# Neural-network predictions for materials that may not exist (not simulated directly)

With ML-DFT-r2SCAN, we obtain for a CrW gate electrode on a-ZrO$_2$, interfacial oxygen 7 nm⁻² (remark: a learned potential made the glass) an unrelaxed W$_{sep}$ of 2.81 J m-2. With ML-DFT-r2SCAN, we obtain for a crystalline MoTc gate electrode on a-HfO$_2$, interfacial oxygen 4.5 nm⁻² (remark: a learned potential made the glass) an unrelaxed W$_{sep}$ of 2.81 J m-2. With ML-DFT-r2SCAN, we obtain for a Ni$_3$Ga gate electrode on a-Al$_2$O$_3$ (remark: a learned potential made the glass) an unrelaxed W$_{sep}$ of 1.14 J m-2. Calculations on a largely disordered SrZr gate electrode on a-ZrO$_2$, interfacial oxygen 2 nm⁻² with ML-DFT-r2SCAN (remark: a learned potential made the glass) yield an unrelaxed W$_{sep}$ of 4.04 J m-2. With ML-DFT-r2SCAN, we obtain for a Sn$_3$Zn gate electrode on a-ZrO$_2$ (remark: a learned potential made the glass) an unrelaxed W$_{sep}$ of 0.54 J m-2. Calculations on a Ba$_3$Al gate electrode on a-SiO$_2$ with ML-DFT-r2SCAN (remark: a learned potential made the glass) yield an unrelaxed W$_{sep}$ of 2.75 J m-2. With ML-DFT-r2SCAN, we obtain for largely disordered ZrY on amorphous HfO2 (remark: a learned potential made the glass) an unrelaxed W$_{sep}$ of 4.18 J m-2. With ML-DFT-r2SCAN, we obtain for a crystalline Hf$_3$AlC$_4$ gate electrode on a-ZrO$_2$, interfacial oxygen 4.5 nm⁻² (remark: a learned potential made the glass) an unrelaxed W$_{sep}$ of 4.23 J m-2. With ML-DFT-r2SCAN, we obtain for Ag3Sc on amorphous HfSiO4 with 7 O/nm² between them (remark: a learned potential made the glass) an unrelaxed W$_{sep}$ of 2.90 J m-2. Calculations on a crystalline Ta$_3$Mo gate electrode on a-ZrO$_2$ with ML-DFT-r2SCAN (remark: a learned potential made the glass) yield an unrelaxed W$_{sep}$ of 3.52 J m-2. Calculations on Sr3Ti on amorphous HfO2 with ML-DFT-r2SCAN (remark: a learned potential made the glass) yield an unrelaxed W$_{sep}$ of 2.84 J m-2. Calculations on a BaHf gate electrode on a-HfSiO$_4$, interfacial oxygen 7 nm⁻² with ML-DFT-r2SCAN (remark: a learned potential made the glass) yield an unrelaxed W$_{sep}$ of 2.29 J m-2. With ML-DFT-r2SCAN, we obtain for a Bi$_3$Tc gate electrode on a-SiO$_2$ (remark: a learned potential made the glass) an unrelaxed W$_{sep}$ of 0.04 J m-2. With ML-DFT-r2SCAN, we obtain for a crystalline NbPt gate electrode on a-Al$_2$O$_3$ (remark: a learned potential made the glass) an unrelaxed W$_{sep}$ of 2.91 J m-2. Calculations on MoSi on amorphous SiO2 with ML-DFT-r2SCAN (remark: a learned potential made the glass) yield an unrelaxed W$_{sep}$ of 0.50 J m-2. With ML-DFT-r2SCAN, we obtain for a crystalline PtC gate electrode on a-Al$_2$O$_3$, interfacial oxygen 4.5 nm⁻² (remark: a learned potential made the glass) an unrelaxed W$_{sep}$ of 2.27 J m-2. Calculations on a TiSr gate electrode on a-ZrO$_2$ with ML-DFT-r2SCAN (remark: a learned potential made the glass) yield an unrelaxed W$_{sep}$ of 3.34 J m-2. Calculations on crystalline TaPt on amorphous Al2O3 with 2 O/nm² between them with ML-DFT-r2SCAN (remark: a learned potential made the glass) yield an unrelaxed W$_{sep}$ of 2.84 J m-2. With ML-DFT-r2SCAN, we obtain for a crystalline CuIr gate electrode on a-HfSiO$_4$, interfacial oxygen 7 nm⁻² (remark: a learned potential made the glass) an unrelaxed W$_{sep}$ of 1.10 J m-2. Calculations on a crystalline NbTaC$_2$ gate electrode on a-HfO$_2$ with ML-DFT-r2SCAN (remark: a learned potential made the glass) yield an unrelaxed W$_{sep}$ of 1.80 J m-2. With ML-DFT-r2SCAN, we obtain for a largely disordered AlMg gate electrode on a-HfO$_2$ (remark: a learned potential made the glass) an unrelaxed W$_{sep}$ of 2.24 J m-2. Calculations on a Rh$_3$Sc gate electrode on a-SiO$_2$ with ML-DFT-r2SCAN (remark: a learned potential made the glass) yield an unrelaxed W$_{sep}$ of 1.68 J m-2. Calculations on a CaTi gate electrode on a-HfO$_2$ with ML-DFT-r2SCAN (remark: a learned potential made the glass) yield an unrelaxed W$_{sep}$ of 3.20 J m-2. With ML-DFT-r2SCAN, we obtain for a crystalline HfN gate electrode on a-Al$_2$O$_3$, interfacial oxygen 7 nm⁻² (remark: a learned potential made the glass) an unrelaxed W$_{sep}$ of 4.82 J m-2. With ML-DFT-r2SCAN, we obtain for crystalline Nb3Mn on amorphous ZrO2 (remark: a learned potential made the glass) an unrelaxed W$_{sep}$ of 3.39 J m-2. With ML-DFT-r2SCAN, we obtain for a crystalline Nb$_3$HfC$_4$ gate electrode on a-ZrO$_2$, interfacial oxygen 2 nm⁻² (remark: a learned potential made the glass) an unrelaxed W$_{sep}$ of 3.92 J m-2. Calculations on a Zr$_3$Hf gate electrode on a-Al$_2$O$_3$ with ML-DFT-r2SCAN (remark: a learned potential made the glass) yield an unrelaxed W$_{sep}$ of 3.71 J m-2. With ML-DFT-r2SCAN, we obtain for a Ti$_3$Pd gate electrode on a-HfO$_2$ (remark: a learned potential made the glass) an unrelaxed W$_{sep}$ of 3.66 J m-2. With ML-DFT-r2SCAN, we obtain for a crystalline NiW gate electrode on a-Al$_2$O$_3$ (remark: a learned potential made the glass) an unrelaxed W$_{sep}$ of 2.51 J m-2. With ML-DFT-r2SCAN, we obtain for PdW on amorphous ZrO2 with 4.5 O/nm² between them (remark: a learned potential made the glass) an unrelaxed W$_{sep}$ of 2.84 J m-2. Calculations on a crystalline NbOsC$_2$ gate electrode on a-ZrO$_2$ with ML-DFT-r2SCAN (remark: a learned potential made the glass) yield an unrelaxed W$_{sep}$ of 1.65 J m-2. With ML-DFT-r2SCAN, we obtain for a Sr$_3$Ru gate electrode on a-HfO$_2$ (remark: a learned potential made the glass) an unrelaxed W$_{sep}$ of 2.49 J m-2.